LaGaO3 in R-3c, Ga and La on each other's sites, charge: 0; ML-r2SCAN meta-GGA; energy required to interchange two atoms on nearby lattice sites 5.43 eV
Tl2O2BrCl in Pmm2, Br and Cl on each other's sites, charge: 0; ML-r2SCAN meta-GGA; energy required to interchange two atoms on nearby lattice sites 0.16 eV
Ir3Al in Pm-3n, Al and Ir on each other's sites, charge: 0; ML-r2SCAN meta-GGA; energy required to interchange two atoms on nearby lattice sites 1.00 eV
YRh2Ge2 in I4/mmm, no. 139, germanium–rhodium anti-site defect pair, charge: 0; ML-r2SCAN meta-GGA; energy required to interchange two atoms on nearby lattice sites 2.71 eV
C11H19N3O3 in P1, N and C on each other's sites, charge: 0; ML-r2SCAN meta-GGA; energy required to interchange two atoms on nearby lattice sites 0.06 eV
Ca3WO6 in R-3, no. 148, calcium–tungsten anti-site defect pair, charge: 0; ML-r2SCAN meta-GGA; energy required to interchange two atoms on nearby lattice sites 4.67 eV
Cr8Mo7SbF48 in R-3, no. 148, antimony–molybdenum anti-site defect pair, charge: 0; ML-r2SCAN+U; energy required to interchange two atoms on nearby lattice sites 2.10 eV
Mg2GeS4 in I-42m, no. 121, germanium–magnesium anti-site defect pair, charge: 0; ML-r2SCAN meta-GGA; energy required to interchange two atoms on nearby lattice sites 1.79 eV
Sr2Ca3Se15O40 in P-1, no. 2, calcium–selenium anti-site defect pair, charge: 0; ML-r2SCAN meta-GGA; energy required to interchange two atoms on nearby lattice sites 1.85 eV
BeGa2Te4 in I-4, no. 82, gallium–beryllium anti-site defect pair, charge: 0; ML-r2SCAN+rVV10; energy required to interchange two atoms on nearby lattice sites 0.25 eV
UFe2Ge2 in I4/mmm, no. 139, germanium–iron anti-site defect pair, charge: 0; ML-r2SCAN meta-GGA; energy required to interchange two atoms on nearby lattice sites 1.84 eV
Cu5VC6 in C2/m, no. 12, copper–vanadium anti-site defect pair, charge: 0; ML-r2SCAN meta-GGA; energy required to interchange two atoms on nearby lattice sites 1.56 eV